Machine-learning estimates, not calculations

α-quartz SiO2, As on O's site next to Te on O's site by ML-predicted HSE06 (remark: shallow levels aren't counted) => transition level above valence band (+1/0) 3.43 eV
bixbyite In2O3, complex of Li substituting for In and S in place of one O atom by ML-predicted HSE06 (remark: shallow levels aren't counted) => energy of the +4/+2 transition above the valence band top 1.4 eV
β-Ga2O3 (C2/m), vacancy on the Ga sublattice directly beside a single Li atom replacing Ga by estimated HSE06 (remark: shallow levels aren't counted) => location of ε(+2/+1) above the valence band edge 0.76 eV
wurtzite GaN, nearest-neighbour pair of Mn at a site normally held by Ga and Ba substituting for Ga by ML-predicted HSE06 (remark: shallow levels aren't counted) => transition level above valence band (+2/+1) 0.18 eV
4H-SiC (P63mc), one Al atom in place of a host C atom next to one As atom in place of a host Si atom by estimated HSE06 (remark: shallow levels aren't counted) => ε(+1/0) referenced to the valence band edge 0.91 eV
bixbyite Y2O3, F atom at an interstitial site beside a Na_Y substitution by surrogate HSE06 (remark: shallow levels aren't counted) => 0/-1 level, VBM-referenced 0.9 eV
SiGe, ordered as zinc blende (the real alloy is random), Se occupying one Si site as a nearest neighbour of a single B atom replacing Si by ML-HSE06 (remark: shallow levels aren't counted) => thermodynamic charge transition level (0/-1) from the valence band 0.99 eV
2H-MoS2 (P63/mmc), substitutional C on the S site next to Mg occupying one Mo site by estimated HSE06 (remark: shallow levels aren't counted) => E(-2/-3) − E_VBM 1.31 eV
m-HfO2, Ba on Hf's site next to Se on O's site by ML-estimated HSE06 (remark: shallow levels aren't counted) => ε(0/-2) − E_V 2.6 eV
θ-Al2O3, interstitial Cl beside a S_O substitution by ML-HSE06 (remark: shallow levels aren't counted) => +3/+2 level, VBM-referenced 0.68 eV
monoclinic ZrO2, Ni_Zr-F_i pair by estimated HSE06 (remark: shallow levels aren't counted) => transition level above valence band (-3/-4) 5.13 eV
fluorite CeO2, In_Ce substitutional defect and Co at an interstitial site on neighbouring sites by ML-estimated HSE06 (remark: shallow levels aren't counted) => thermodynamic -1/-2 level above the valence band 3.52 eV
h-BN (P63/mmc), Hf_B-N_B complex by estimated HSE06 (remark: shallow levels aren't counted) => ε(-1/-2) referenced to the valence band edge 5.42 eV
C (Fd-3m), substitutional Cl on the C site adjacent to Ge substituting for C by ML-HSE06 (remark: shallow levels aren't counted) => transition level above valence band (+3/+2) 0.94 eV
rock-salt MgO, Li on Mg's site next to interstitial C by estimated HSE06 (remark: shallow levels aren't counted) => ε(+3/+1) referenced to the valence band edge 2.11 eV
HfZrO4 (Pc), Ge on Hf's site next to Ta on Hf's site, an ordered alloy by ML-HSE06 (remark: shallow levels aren't counted) => -3/-5 charge-state transition energy above the VBM 5.37 eV
zircon, ZrSiO4, Mg at a site normally held by Zr directly beside substitutional P on the O site by ML-estimated HSE06 (remark: shallow levels aren't counted) => transition level for +5/+3 relative to the VBM 0.86 eV
beta-Si3N4, nearest-neighbor pair of tin replacing a silicon atom and a C_N substitution by surrogate HSE06 (remark: shallow levels aren't counted) => transition level above valence band (0/-1) 2.06 eV
diamond cubic Si, V_Si defect paired with one Al atom in place of a host Si atom at nearest-neighbour distance by surrogate HSE06 (remark: shallow levels aren't counted) => transition level for +1/0 relative to the VBM 0.21 eV
cubic GaP, one H atom in an interstitial position paired with the Ag_Ga substitutional defect at nearest-neighbour distance by ML-predicted HSE06 (remark: shallow levels aren't counted) => position of the 0/-1 level above the VBM 0.36 eV
zircon-type HfSiO4, single Zn atom replacing Si adjacent to the Lu_Hf substitutional defect by ML-predicted HSE06 (remark: shallow levels aren't counted) => energy of the 0/-1 transition above the valence band top 0.85 eV
hexagonal La2O3, C occupying one La site and a single P atom replacing La side by side by surrogate HSE06 (remark: shallow levels aren't counted) => transition level above valence band (+4/+3) 0.47 eV